# Learned estimates of DFT results for materials that may not exist (not first-principles results)

[ML-r²SCAN] YGeSbO6 [P312]: electron polaron stabilization energy = 129 meV
[ML-r2SCAN+rVV10 and r2SCAN] TiPb3Br12Cl4 [Pmm2]: electron polaron stabilization energy = 69 meV
[ML-r²SCAN] SrSnGa2O6 [Cmcm]: electron polaron stabilization energy = 106 meV
[ML-r²SCAN] La6(B3O9)(BO3)3 [Pm]: electron polaron stabilization energy = 314 meV
[ML-r²SCAN] Zr7Sc3Cu21Te7Se26 [P-4]: electron polaron stabilization energy = 14 meV
[ML-r²SCAN] LaGdS2F2 [P4mm]: electron polaron stabilization energy = 71 meV
[ML-r²SCAN] La7Al3Ga14O36 [R3]: electron polaron stabilization energy = 127 meV
[ML-r²SCAN] ordered Mg0.5Cd0.5GeP2 [I-4]: electron polaron stabilization energy = 9 meV
[ML-r²SCAN] CsZn7Cd14PO24 [P-42m]: electron polaron stabilization energy = 57 meV
[ML-r²SCAN] Ba2B2O5 [P2_1/c]: electron polaron stabilization energy = 154 meV
[ML-r²SCAN] LaSc3Al28O48 [R3c]: electron polaron stabilization energy = 377 meV
[ML-r²SCAN] PbP2O4 [Cc]: electron polaron stabilization energy = 161 meV
[ML-r²SCAN] Li2CdSiSe2S2 [C2]: electron polaron stabilization energy = 34 meV
[ML-r2SCAN+rVV10 and r2SCAN] Sr3PCl3 [Pm-3m]: electron polaron stabilization energy = 69 meV
[ML-r²SCAN] CaMgB2O5 [P2_1/c]: electron polaron stabilization energy = 183 meV
[ML-r2SCAN+rVV10 and r2SCAN] YSeI [Pmmn]: electron polaron stabilization energy = 50 meV
[ML-r2SCAN+rVV10 and r2SCAN] RbCdBr3 [Pnma]: electron polaron stabilization energy = 51 meV
[ML-r2SCAN+rVV10 and r2SCAN] ordered CaTe0.75S0.25 [Pmm2]: electron polaron stabilization energy = 41 meV
[ML-r²SCAN] La2Nd2Lu2O11 [Cm]: electron polaron stabilization energy = 260 meV
[ML-r²SCAN] Ba2Nb2O7 [C2/m]: electron polaron stabilization energy = 161 meV
[ML-r²SCAN] CaHfV4H2O12 [P21]: electron polaron stabilization energy = 312 meV
[ML-r²SCAN] Ba2GaPN4 [I-4]: electron polaron stabilization energy = 94 meV
[ML-r2SCAN+rVV10 and r2SCAN] BeGaTeSe [Cc]: electron polaron stabilization energy = 12 meV
[ML-r2SCAN+rVV10 and r2SCAN] DyPoI [Pmmn]: electron polaron stabilization energy = 20 meV
[ML-r²SCAN] NaSr2CO4F [P2_1/m]: electron polaron stabilization energy = 185 meV
[ML-r2SCAN+rVV10 and r2SCAN] Ca2YAlSe5 [Cmc2_1]: electron polaron stabilization energy = 45 meV
[ML-r²SCAN] FrCaH3 [Pm-3m]: electron polaron stabilization energy = 155 meV
[ML-r²SCAN] BaS2O7 [P-1]: electron polaron stabilization energy = 174 meV
[ML-r2SCAN+rVV10 and r2SCAN] BaScCuSe3 [Cmcm]: electron polaron stabilization energy = 38 meV
[ML-r²SCAN] Hg3(SO3)2I2 [C2/c]: electron polaron stabilization energy = 73 meV
[ML-r²SCAN] Ba2V2O7 [Pmmn]: electron polaron stabilization energy = 339 meV
[ML-r2SCAN+rVV10 and r2SCAN] ordered Ba0.625Ca0.375Te [R-3m]: electron polaron stabilization energy = 32 meV